Within ML-HSE06+SOC, AlAs0.9375P0.0625/AlP0.9375Sb0.0625 on GaAs(001) (remark: this method failed a lab check) is found to have a conduction-band offset (second layer minus the first layer) of -0.40 eV.

amorphous Al64W36 oxide was studied in ML-r2SCAN+rVV10 (remark: a learned potential made the glass), where its energy of formation from the elements equals -2.74 eV per atom.

Within ML-r2SCAN+rVV10, a-Ga₃₂Te₆₂S₆ (remark: a learned potential made the glass) is found to have a modulus of elasticity in tension of 25.9 GPa.

Within an ML model of a dielectric-dependent hybrid+SOC, K0.5Na0.5Ta0.5Nb0.5O3/YScO3 on LaGa0.5Sc0.5O3(001) (remark: this method failed a lab check) is found to have a valence-band offset (first layer minus the second layer) of 0.06 eV.

Within ML-r2SCAN+rVV10 with HSE06 band edges, cubic SrPd₂(100) deposited on hexagonal BeO(101̄0) (remark: this method failed a lab check) is found to have a Schottky barrier height for electrons of 4.70 eV.

Li₃AuGeAlAs₃ in C222₁ was studied in ML-r²SCAN, where its K_0 equals 58 GPa.

Within ML-r2SCAN+U, CaCoOsO6 in P312 is found to have a hole effective mass of 7.7 m_0.

Within ML-HSE, the (101̄) face of SrRb₄Si₂O₇ in P1̄ (from the bulk band edges) is found to have a valence band maximum below the vacuum level of 4.13 eV.

Within ML-r2SCAN+rVV10, C₁₄H₂₀N₂O₃Bi in P1̄ is found to have an electron band mass of 6.3 m_0.

CuNa₄KO₂S in P4/mmm was studied in ML-r²SCAN, where its shear modulus μ equals 19.7 GPa.

Within ML-GGA-PBEsol, AgGa₂Y₂ in Immm is found to have a formation energy of -0.58 eV per atom.

Within ML-r2SCAN+rVV10, amorphous As29Sb59Te12 (remark: a learned potential made the glass) is found to have a mass density of 5.92 g/cm^3.